Surrogate-model predictions

| compound | method | remark | ideal work of separation [J m⁻²] |
|---|---|---|---|
| cubic ScPd3(111) covered by cubic V(100) | ML-estimated r2SCAN+rVV10 | - | 3.6 |
| tetragonal MgSiAs2(100) covered by hexagonal Lu(0001) | ML-estimated r2SCAN+rVV10 | this method failed a lab check: work of separation | 2.64 |
| Fm-3m ScS(100) on F-43m GaP(100) | ML-estimated r2SCAN+rVV10 | this method failed a lab check: work of separation | 1.34 |
| P21/c Co2Al9(001) on I41md NbP(101) | ML-estimated r2SCAN+rVV10 | - | 3.18 |
| orthorhombic Zn2SnO4(001) [spinel (100)] covered by hexagonal TaB2(10-12) | ML-estimated r2SCAN+rVV10 | this method failed a lab check: work of separation | 2.99 |
| tetragonal Hf3Si2(110) covered by cubic LaPt2(111) | ML-estimated r2SCAN+rVV10 | - | 3.58 |
| Ru(0001) bonded to LaOCl(001) (matlockite structure) | ML-estimated r2SCAN+rVV10 | this method failed a lab check: a work of adhesion's change between two substrates | 0.86 |
| cubic SnTe(100) covered by cubic HfPdSn(100) | ML-estimated r2SCAN+rVV10 | - | 1.85 |
| cubic SrF2(110) covered by hexagonal SrPd5(10-10) | ML-estimated r2SCAN+rVV10 | this method failed a lab check: work of separation | 0.59 |
| Os(0001) bonded to PbF2(111) (fluorite structure) | ML-estimated r2SCAN+rVV10 | this method failed a lab check: a work of adhesion's change between two substrates | 1.04 |
| orthorhombic TlI(111) covered by tetragonal ScVO4(101) | ML-estimated r2SCAN+rVV10 | - | 0.58 |
| cubic MgAl2O4(100) covered by cubic CuBr(110) | ML-estimated r2SCAN+rVV10 | - | 0.65 |